Estimates for ideal, clean interfaces

Formula & Theory & Interfacial work of separation [J/m^2] \\
\hline
hexagonal NbN (10-12)/pyrite CuS2 (100) stack & surrogate r2SCAN+rVV10 & 4.2 \\